Mn8BeCoI8Br8 in R-3m was studied in ML-r²SCAN+U+rVV10, where its m$_{h}$* equals 2.0 m0.

Within ML-r²SCAN, K$_{10}$Be$_{2}$Cd$_{3}$Si$_{3}$O$_{16}$ in I-4 is found to have a m$_{h}$* of 10 m0.

Within ML-r²SCAN+rVV10, MnLi$_{2}$S$_{2}$ in C2/m is found to have a m$_{h}$* of 1.9 m0.

Tl$_{3}$NbSe$_{2}$S$_{2}$ in P-4m2 was studied in ML-r²SCAN+rVV10, where its m$_{h}$* equals 0.8 m0.

BaGeO(TeO$_{3}$)$_{2}$ in C2 was studied in ML-r²SCAN+rVV10, where its m$_{h}$* equals 2.4 m0.

Ni$_{3}$Ti$_{3}$Te$_{2}$O$_{16}$ in Cm was studied in ML-r²SCAN+U, where its m$_{h}$* equals 3 m0.

CrGeO$_{4}$ in C2/m was studied in ML-r²SCAN+U, where its m$_{h}$* equals 2.0 m0.

NaZn$_{2}$BO$_{4}$ in I-42m was studied in ML-r²SCAN, where its m$_{h}$* equals 1.8 m0.

Fr$_{3}$Mn$_{2}$Cl$_{7}$ in I4/mmm was studied in ML-r²SCAN+U+rVV10, where its m$_{h}$* equals 8 m0.

AgAlTe$_{2}$ in I-42d was studied in ML-r²SCAN, averaged at 300 K, over all directions, where its average effective mass of holes equals 0.6 m0.

Zn2CdClO6 in R3 was studied in ML-r²SCAN, where its m$_{h}$* equals 4 m0.

KAu$_{2}$TiBr$_{8}$ in P-1 was studied in ML-r²SCAN+U+rVV10, where its m$_{h}$* equals 2.4 m0.

BaNa2TeO in Pnma was studied in ML-HSE06 with spin-orbit coupling where it matters, averaged at 300 K, over all directions, where its avg. m$_{h}$* at the HSE06 level equals 0.9 m0.

KLiSi$_{2}$O$_{5}$ in P-3m1 was studied in ML-r²SCAN+rVV10, where its m$_{h}$* equals 3 m0.

C$_{3}$H$_{13}$Cl$_{2}$N$_{3}$OPt in P-1 was studied in ML-r²SCAN+rVV10, where its m$_{h}$* equals 8 m0.

Rb$_{2}$OTeCl$_{4}$ in P2$_{1}$2$_{1}$2$_{1}$ was studied in ML-r²SCAN+rVV10, where its m$_{h}$* equals 7 m0.

Within ML-r²SCAN+rVV10, C$_{2}$H$_{18}$S$_{18}$ in P4$_{2}$/nnm is found to have a m$_{h}$* of 4 m0.

C$_{22}$H$_{20}$Br$_{2}$P$_{4}$O$_{6}$S$_{2}$ in P-1 was studied in ML-r²SCAN+rVV10, where its m$_{h}$* equals 7 m0.

Fr$_{2}$TcI$_{2}$Br$_{7}$ in P6$_{3}$/m was studied in ML-r²SCAN+rVV10, where its m$_{h}$* equals 2.0 m0.

Within ML-r²SCAN+rVV10, C11H14ClNO3Se in P-1 is found to have a m$_{h}$* of 9 m0.

Within ML-r²SCAN+rVV10, KPrSiSe$_{4}$ in P2$_{1}$ is found to have a m$_{h}$* of 0.9 m0.

Within ML-r²SCAN+rVV10, MgGeSSe in R3m is found to have a m$_{h}$* of 0.5 m0.

Within ML-r²SCAN+rVV10, P12H26O2 in Ama2 is found to have a m$_{h}$* of 3.2 m0.

PTeCl$_{9}$ in Ima2 was studied in ML-r²SCAN+rVV10, where its m$_{h}$* equals 4 m0.